Rough figures, taken from calculations and perturbed at random

{"compound": "m-ZrO2", "system": "nearest-neighbor pair of Ga at a Zr site and a F_O substitution", "method": "approximate HSE06", "complex binding energy with E_F at the conduction band's bottom [eV]": 0.85}
{"compound": "HfZrO4", "space_group": "Pc", "system": "complex of Sr on the Hf sublattice and the La_Zr substitutional defect at nearest-neighbour separation, an ordered alloy", "method": "approximate HSE06", "remark": "the host may rearrange around La_Zr–Sr_Hf(+2); the host may rearrange around Sr_Hf(+2)", "reaction energy gain for La_Zr(0) + Sr_Hf(+2) → La_Zr–Sr_Hf(+2) [eV]": 0.45}
{"compound": "polar orthorhombic HfO2", "system": "La-on-Hf substitution next to an interstitial H atom", "method": "approximate HSE06", "remark": "the host may rearrange around La_Hf–H_i(+2); the host may rearrange around La_Hf(+1)", "binding energy (positive if they attract) (La_Hf(+1) + H_i(+1) → La_Hf–H_i(+2)) [eV]": 0.25}
{"compound": "wurtzite GaN", "system": "B on Ga's site next to interstitial Ga", "method": "approximate HSE06", "remark": "B_Ga–Ga_i(+3) has rearranged away from the named sites", "binding energy (Fermi level at the valence band's top) [eV]": 3.23}